{"compound": "Mg₂Bi₄TeSe", "space_group": "No. 166", "method": "ML-r²SCAN+rVV10", "bulk modulus [GPa]": 42}
{"compound": "Y₂ZnNiO₆", "space_group": "No. 148", "method": "ML-r²SCAN+U", "electronic permittivity": 7.3}
{"compound": "NaSb", "space_group": "No. 11", "system": "(101̄)-oriented surface", "method": "an ML model of the study of adsorption in HSE06 (starting from r²SCAN+rVV10's structures)", "adsorption energy of CO by HSE06 [eV]": -0.1}
{"compound": "amorphous S₀.₆₅Se₀.₃₂Si₀.₀₃", "method": "ML-r²SCAN", "remark": "a learned potential made the glass", "static dielectric constant": 5.4}
{"compound": "ZnS2O6Cl2", "space_group": "P-3", "method": "ML-r²SCAN+rVV10", "mean electron mass [electron masses]": 1.0}
{"compound": "ML MoS₂ in contact with Sb (0001)", "method": "ML-r²SCAN+rVV10 with HSE06 band edges", "remark": "this method failed a lab check", "electron barrier [eV]": 0.2}
{"compound": "amorphous N74W26 oxide", "method": "ML-r²SCAN with HSE06's shift", "remark": "a learned potential made the glass; this method failed a lab check", "predicted Tauc gap [eV]": 4.0}
{"compound": "Y₄Fe₂Si₇Pd₃", "space_group": "No. 2", "system": "(013)-oriented surface", "method": "an ML model of the study of adsorption in HSE06 (starting from r²SCAN's structures)", "adsorption energy of OH by HSE06 [eV]": -1.5}
{"compound": "BaTiTlPO6", "space_group": "P63/mmc", "method": "ML-r²SCAN", "remark": "without LO-TO splitting", "top optical phonon [cm⁻¹]": 1071}
{"compound": "strontium orthophosphate", "space_group": "No. 14", "method": "ML-r²SCAN", "shear modulus [GPa]": 35}
{"compound": "rock-salt HoN (100) with a hexagonal MoC (101̄1) overlayer", "method": "ML-r²SCAN+rVV10 with HSE06 band edges", "remark": "this method failed a lab check; 4f levels left out", "electron barrier [eV]": -0.2}
{"compound": "Ac₃CRh₃", "space_group": "No. 123", "system": "(101)-oriented surface", "method": "ML-PBEsol", "work function [eV]": 2.7}